Values estimated by a neural network (not calculations).

When HfCo9Sb2H10 (P4/nmm) is calculated with ML-DFT-r2SCAN, the compression modulus is 140 GPa.
We ran ML-r²SCAN with HSE06's shift on glassy Ge22S33Te45 (remark: a learned potential made the glass; this method failed a lab check) and found that its predicted optical band gap (Tauc) is 0.9 eV.